These calculated values have been blurred a little, so none is exact

formula  space group  system  method  remark  result
beta-silicon nitride  -  hafnium atom occupying a silicon lattice site neighboring a phosphorus atom occupying a silicon lattice site (HfSi–PSi)  approximate HSE06  -  transition level above valence band (+1/-1) 3.78 eV
diamond cubic silicon  Fd3̄m  platinum on a lattice site neighboring an interstitial lithium atom (Pt_Si–Liᵢ)  approximate HSE06  -  transition level above valence band (+1/0) 0.5 eV
α-quartz SiO2  P3221  As on Si's site next to C on O's site  approximate HSE06  As_Si–C_O can rearrange into a lower defect  binding energy (positive if they attract) (between neutral defects) 3.5 eV
wurtzite GaN  P63mc  Sc on Ga's site next to a vacancy of N  approximate HSE06  -  transition level above valence band (+2/+1) 0.59 eV
rhombohedral perovskite LAO  -  calcium atom occupying a lanthanum lattice site neighboring a nitrogen atom occupying an oxygen lattice site (CaLa–NO)  approximate HSE06  -  transition level above valence band (+4/+3) 0.79 eV
2H-tungsten disulfide  -  nitrogen atom occupying a sulfur lattice site neighboring an oxygen atom occupying a sulfur lattice site (NS–OS)  approximate HSE06  N_S–O_S(0) has its parts in two layers  transition level above valence band (0/-1) 0.27 eV
wurtzite AlN  P63mc  Sc on Al's site next to interstitial N  approximate HSE06  -  transition level above valence band (+2/+1) 0.54 eV
hexagonal lanthana  -  nitrogen atom occupying an oxygen lattice site (NO)  approximate HSE06  N_O(+4) may not be converged; the host may rearrange around N_O(+2)  transition level above valence band (+4/+2) 1.39 eV
ferroelectric orthorhombic hafnia  -  silicon atom occupying a hafnium lattice site neighboring a tantalum atom occupying a hafnium lattice site (SiHf–TaHf)  approximate HSE06  -  transition level above valence band (+1/-1) 4.91 eV
monoclinic aluminum oxide  C2/m  diffusion of the Si_Al-V_Al complex, θ-phase, 2- charge state  approximate r²SCAN  -  migration barrier (along [0 1 0]) 3.72 eV
tetragonal zirconium dioxide  P4₂/nmc  interstitial fluorine (Fᵢ) diffusion, tetragonal, 1- charge state  approximate r²SCAN  With this defect the whole of the smaller supercell can distort from the tetragonal structure, and fall in r2SCAN by 0.4 eV  migration barrier (in all three dimensions) 1.72 eV
monoclinic ordered Hf₀.₅Zr₀.₅O₂  Pc  aluminum atom occupying a zirconium lattice site neighboring a tantalum atom occupying a hafnium lattice site (AlZr–TaHf), long-range-ordered alloy  approximate HSE06  some electrons of Al_Zr–Ta_Hf(-4) may be the host's own; some electrons of Al_Zr–Ta_Hf(-5) may be the host's own; Al_Zr–Ta_Hf(-5) may not be converged  transition level above valence band (-4/-5) 5.7 eV
cubic silicon carbide  F4̄3m  interstitial lanthanum (Laᵢ) diffusion, 3C, 3+ charge state  approximate r²SCAN  -  migration barrier (in all three dimensions) 3.23 eV
cubic indium phosphide  F4̄3m  indium vacancy (VIn)  approximate HSE06  v_In can rearrange into a lower defect  transition level below conduction band (-1/-2) 1.3 eV